Sr₄In₃Ag₂Bi₃Au₂ (space group Cmce)
functional: ML-HSE06
predicted band gap: 0.00 eV

Ag₃CuTa₈F₄₈ (space group Fd-3m)
functional: ML-HSE06
predicted band gap: 2.35 eV